# Properties predicted by machine learning for known or invented materials

Formula & Symmetry & Theory & Onset of direct absorption at 10 per μm [eV] \\
\hline
C15H17BrO & P21, #4 & ML-r2SCAN+rVV10 shifted to the HSE06 gap & 4.71 \\
Ca5Ni4V6O24 & I4122, #98 & ML-r2SCAN+U shifted to the HSE06 gap & 4.63 \\
CaLiRuH6 & I41/a, #88 & ML-r2SCAN shifted to the HSE06 gap & 3.82 \\
Cs2Ga6Ge3Se14 & P-3m1, #164 & ML-r2SCAN+rVV10 shifted to the HSE06 gap & 3.21 \\